None of the values below was calculated or measured; each is a machine-learned estimate of what the named method would yield. Some random noise has been added.

In the case of the Os(0001)/β-gallia-structured Ga₂O₃(100) boundary decorated with 3.8 atoms/nm² of chromium (remark: not checked against measurements), the relaxed work of separation from surrogate r2SCAN is about 1.18 J/m2.
Property: work of separation (relaxed separated slabs minus the joined interface, per unit area, with the impurity on its preferred side); system: the Zn(0001)/Ti-terminated Ti₅Si₃(101̄1) interface after the addition of 6.6 atoms/nm² of nitrogen (remark: not checked against measurements); surrogate r2SCAN value: about 1.0 J/m2.
The segregation energy (negative when the best interface site is more stable than a site inside the semiconductor) obtained with surrogate r2SCAN for a substitutional tin atom at the interface of Hf₅Si₃ on Si(111) (remark: an idealized interface) is -0.1 eV.
Estimated minimum segregation energy (interface minus semiconductor interior, at the most favourable site) for zinc occupying one Si site at the boundary between Si(111) and a film of NiGe (remark: an idealized interface) (surrogate r2SCAN): -1.5 eV.
Surrogate r2SCAN predicts the segregation energy per atom (most stable interface position minus a position inside the semiconductor) for the palladium interstitial placed at the Lu₃Si₅-on-Ge(111) interface (remark: an idealized interface) to be -2.2 eV.
In the case of substitutional silicon at the junction of AuGa and Ge(110) (remark: an idealized interface), the interface segregation energy (lowest-energy interface site minus semiconductor bulk site) from surrogate r2SCAN is -0.46 eV.
